Learned estimates of DFT results for possibly hypothetical materials

lithium titanium oxide Li2Ti6O13 (space group C2/m), (1 1 0) facet, from the bulk band edges
functional: ML-r²SCAN
ionization energy: 7.31 eV

amorphous Si54B31Al15 oxide
functional: ML-r2SCAN+rVV10
remark: a learned potential made the glass
density: 2.14 g/cm³

AuOF (space group P212121), (011) surface
functional: ML-r2SCAN+rVV10
surface energy: 0.58 J/m²

melt-quenched amorphous tin silicon germanium oxide (Sn0.58Si0.21Ge0.21O2)
functional: ML-r2SCAN with HSE06's shift
remark: a learned potential made the glass; this method failed a lab check
predicted Tauc gap: 2.98 eV